{"compound": "C12H19NO4", "space_group": "P21", "system": "H migration by the interstitial mechanism, charge: 2, path: the easiest", "method": "ML-r2SCAN+rVV10 on a learned potential's paths", "diffusion barrier [eV]": 0.47}
{"compound": "Pd8Ni8Fe8YLa", "space_group": "Ima2", "method": "ML-DFT-r2SCAN", "free-carrier plasma frequency [eV]": 3.07}